Machine-learning estimates, not calculations

| formula | space group | system | functional | remark | result |
|---|---|---|---|---|---|
| Al2O3 | C2/m | Mn_int [+4], θ-phase | estimated HSE06 | - | migration barrier 1.6 eV |
| wurtzite AlN | P63mc | C_Al substitution paired with a Fe atom at an interstitial site | ML-estimated HSE06 | shallow levels aren't counted | transition level for -2/-3 relative to the VBM 5.09 eV |
| CaF2 | Fm-3m | Be substituting for Ca next to a Cl atom occupying a F site | ML-HSE06 | - | pair binding energy at total charge -2 1.3 eV |
| diamond | - | nearest-neighbour configuration of a single Cl interstitial and Ag occupying one C site | surrogate HSE06 | shallow levels aren't counted | position of the +1/0 level above the VBM 0.98 eV |